Estimated by a model fitted to DFT

wurtzite ZnO, Znᵢ-Mnᵢ pair by ML-HSE06 hybrid DFT => pairing energy (positive means attraction) for Mnᵢ⁺¹ + Znᵢ⁺² ⇌ (Mnᵢ-Znᵢ)⁺³ -0.56 eV
diamond cubic Si in Fd3̄m, Siᵢ-Crᵢ pair by ML-HSE06 hybrid DFT => pairing energy (positive means attraction) for EF at the CBM 2.23 eV
monoclinic HfO2 in P21/c, C on O's site next to Cd on Hf's site by ML-estimated HSE06 hybrid DFT => pairing energy (positive means attraction) for EF at the CBM -1.04 eV
cubic Y2O3 in Ia-3, K on Y's site next to Sc on Y's site by surrogate HSE06 hybrid DFT => pairing energy (positive means attraction) for K_Y⁻² + Sc_Y⁰ ⇌ (K_Y-Sc_Y)⁻² 0.26 eV
wurtzite GaN, Coᵢ-Mg_Ga pair by ML-predicted HSE06 hybrid DFT => pairing energy (positive means attraction) for neutral defects 3.84 eV
ZB GaAs, Crᵢ-Coᵢ pair by ML-predicted HSE06 hybrid DFT => pairing energy (positive means attraction) for neutral defects 0.39 eV
zinc-blende BAs, Ga_As-F_As pair by ML-HSE06 hybrid DFT => pairing energy (positive means attraction) for F_As⁰ + Ga_As⁻¹ ⇌ (F_As-Ga_As)⁻¹ 1.2 eV
monoclinic ZrO₂, Beᵢ-Ga_Zr pair by estimated HSE06 hybrid DFT => pairing energy (positive means attraction) for Ga_Zr⁻¹ + Beᵢ⁻¹ ⇌ (Ga_Zr-Beᵢ)⁻² 0.71 eV